Estimated by a model fitted to DFT

ML-estimated HSE06 gives the Lu$_{\mathrm{C}}$-Sn$_{\mathrm{Si}}$ associate in 4H-carborundum a binding energy of the complex (Lu$_{\mathrm{C}}^{+3}$ + Sn$_{\mathrm{Si}}^{0}$ ⇌ (Lu$_{\mathrm{C}}$-Sn$_{\mathrm{Si}}$)$^{+3}$, positive = bound) of 0.4 eV. estimated HSE06 gives the Na$_{\mathrm{Hf}}$-Nb$_{\mathrm{Hf}}$ associate in monoclinic hafnium(IV) oxide a binding energy of the complex (Na$_{\mathrm{Hf}}^{-3}$ + Nb$_{\mathrm{Hf}}^{0}$ ⇌ (Na$_{\mathrm{Hf}}$-Nb$_{\mathrm{Hf}}$)$^{-3}$, positive = bound) of 0.22 eV. estimated HSE06 predicts that the Se$_{\mathrm{S}}$-Si$_{\mathrm{Mo}}$ associate in 2H-moly disulfide has a binding energy of the complex (neutral defects, positive = bound) of -0.02 eV. ML-estimated HSE06 predicts that Ge on Si's site next to interstitial C in α-quartz SiO2 (P3221) has a binding energy of the complex (E$_{F}$ at the VBM, positive = bound) of 0.41 eV. ML-predicted HSE06 predicts that the S$_{\mathrm{Si}}$-Cr$_{\mathrm{i}}$ associate in diamond cubic elemental silicon has a binding energy of the complex (S$_{\mathrm{Si}}^{0}$ + Cr$_{\mathrm{i}}^{0}$ ⇌ (S$_{\mathrm{Si}}$-Cr$_{\mathrm{i}}$)$^{0}$, positive = bound) of 1.4 eV. ML-estimated HSE06 gives Al on Zn's site next to Sc on Ga's site in InGaZnO4 (P2/m) (an ordered alloy) a binding energy of the complex (Al$_{\mathrm{Zn}}^{+1}$ + Sc$_{\mathrm{Ga}}^{0}$ ⇌ (Al$_{\mathrm{Zn}}$-Sc$_{\mathrm{Ga}}$)$^{+1}$, positive = bound) of 0.05 eV. ML-predicted HSE06 gives the As$_{\mathrm{Se}}$-N$_{\mathrm{Se}}$ associate in 2H-tungsten(IV) selenide (P6$_{3}$/mmc) a binding energy of the complex (As$_{\mathrm{Se}}^{0}$ + N$_{\mathrm{Se}}^{0}$ ⇌ (As$_{\mathrm{Se}}$-N$_{\mathrm{Se}}$)$^{0}$, positive = bound) of 0.34 eV. ML-HSE06 gives the Y$_{\mathrm{Si}}$-Ni$_{\mathrm{i}}$ associate in zircon-type ZrSiO$_{4}$ a binding energy of the complex (E$_{F}$ at the VBM, positive = bound) of 0.3 eV. estimated HSE06 predicts that the Al$_{\mathrm{Mg}}$-Zr$_{\mathrm{Mg}}$ associate in rocksalt magnesium monoxide has a binding energy of the complex (neutral defects, positive = bound) of 0.38 eV. ML-predicted HSE06 predicts that the N$_{\mathrm{O}}$-Cu$_{\mathrm{i}}$ associate in zircon-type hafnium(IV) silicate has a binding energy of the complex (N$_{\mathrm{O}}^{+5}$ + Cu$_{\mathrm{i}}^{+2}$ ⇌ (N$_{\mathrm{O}}$-Cu$_{\mathrm{i}}$)$^{+7}$, positive = bound) of -2.8 eV. surrogate HSE06 predicts that the In$_{\mathrm{Ge}}$-Cl$_{\mathrm{i}}$ associate in diamond-cubic germanium has a binding energy of the complex (neutral defects, positive = bound) of 1.22 eV. ML-predicted HSE06 gives the C$_{\mathrm{La}}$-Si$_{\mathrm{O}}$ associate in hexagonal lanthanum sesquioxide (P-3m1) a binding energy of the complex (C$_{\mathrm{La}}^{+1}$ + Si$_{\mathrm{O}}^{+2}$ ⇌ (C$_{\mathrm{La}}$-Si$_{\mathrm{O}}$)$^{+3}$, positive = bound) of 3.23 eV.